ML-hybrid DFT (HSE06) gives the Al_{Mg} defect in AgMg2AlTe4 [I-42m] (remark: further charges may be stable) a (+1/0) defect level above the top of the valence band of 2.39 eV.

ML-r2SCAN with HSE06 band edges gives the Rh_{Ga} defect in indium gallium zinc oxide [Cmcm] (remark: further charges may be stable) a (+1/0) defect level above the top of the valence band of 1.46 eV.

ML-DD-RSH-CAM gives the V_{O} defect in Al4SnO7 [Pmn2_1] (remark: further charges may be stable) a (+1/0) defect level above the top of the valence band of 3.03 eV.

ML-hybrid DFT (HSE06) gives the V_{O} defect in YAuOSe [P4/nmm] (remark: further charges may be stable) a (+1/0) defect level above the top of the valence band of 1.18 eV.